Hg0.1875Mg0.8125S0.4375Se0.1875Te0.375/InAs0.875Sb0.125 on GaSb(001) by ML-HSE06 with spin–orbit coupling (remark: this method failed a lab check) → electron barrier from the first layer into the second -0.94 eV
junction between AlAsSb (Sb content 25%) and Zn₀.₂₅Cd₀.₁₈₇₅Mg₀.₅₆₂₅Se, pseudomorphic on GaAs(001) by ML-HSE06 with spin–orbit coupling (remark: this method failed a lab check) → electron barrier from the first layer into the second -0.14 eV